At the ML-DFT (r2SCAN) level, U2LiNi2 (space group P-3m1) shows a Re εr at 633 nm wavelength of 0.
According to ML-DFT (r2SCAN), tetragonal VCuZn (space group I4mm, No. 107) has a Re εr at 633 nm wavelength of 5.
According to ML-DFT (r2SCAN), AgMgSnSe4 (space group Imma) has a Re εr at 633 nm wavelength of 4.
According to ML-DFT (r2SCAN), rhombohedral HfH2 (space group R-3m, No. 166) has a Re εr at 633 nm wavelength of 3.
At the ML-DFT (r2SCAN) level, rhombohedral Y3Hf6Co6Ir5Ru (space group R3, No. 146) shows a Re εr at 633 nm wavelength of 5.
At the ML-DFT (r2SCAN) level, tetragonal Rh2ZnSe2 (space group I4/mmm, No. 139) shows a Re εr at 633 nm wavelength of 3.
According to ML-DFT (r2SCAN), tetragonal Y4Cu15In (space group P4/mmm, No. 123) has a Re εr at 633 nm wavelength of -6.
At the ML-DFT (r2SCAN) level, tetragonal TiFeIr2 (space group P4/mmm, No. 123) shows a Re εr at 633 nm wavelength of 14.